Zr3Ir2Zn3 (P-62m) | ML-DFT-r2SCAN | ε_2^inter(1.5 eV) 27.0
hexagonal Ba5AgP3 (P6_3/mcm) | ML-DFT-r2SCAN | VB1–VB2 splitting 0.213 eV